These calculated values have been blurred a little, so none is exact

At the approximate HSE06 level, the Mg_Hf-Ta_Hf pair in monoclinic HfO2 shows a ε(-2/-3) referenced to the valence band edge of 5.63 eV.